Estimates, from a fitted model

Columns: ML-estimated bandgap [eV]; ML-estimated dielectric constant
Gd(InSe₂)₃ = 1.06, 19.4
Sr₆Al₂Ge₃MnS₁₆ = 2.60, 11.1
TbP₃(SnO₄)₃ = 3.90, 12.9
CsLaGe0.86Si0.14S4 = 3.59, 11.1
CeV2BiS8 = 0.77, 23.1
Mg2InAgSe4 = 2.09, 8.0
Sn(SrSe₂)₂ (P2₁/c, monoclinic) = 1.82, 11.4
Li0.48Tl0.52InSe2 = 1.79, 22.2
ZnNb2SO7 = 3.32, 14.6
Mn₃LaBa₃ClO₁₀ = 1.80, 17.3
Sr3Fe2O5Br0.4Cl1.6 (I4/mmm) = 2.19, 14.6
Zn0.93Cd0.07S = 3.46, 8.4
Al₀.₀₃Ga₀.₉₇P = 2.27, 11.1
MgAs2 = 1.58, 13.3
ScTl₀.₂₂Rb₀.₇₈S₂ = 2.42, 16.3
K₂SP₂O₉ = 7.30, 5.7
Rb₀.₈₅Cs₀.₁₅H = 4.53, 9.7
PrMn₀.₂₅Co₀.₇₅O₃ = 0.97, 19.8
Ge₀.₁Pb₀.₉Se₀.₈₈S₀.₁₂ = 0.30, 204
DyV₀.₅₂P₀.₄₈O₄ = 4.01, 10.3
KTbSe₂ = 3.02, 11.0
Ba0.98Sr0.02O = 4.25, 51
AgBi₀.₉Sb₀.₁PbSe₃ = 0.41, 92
InBS₃ = 2.65, 11.8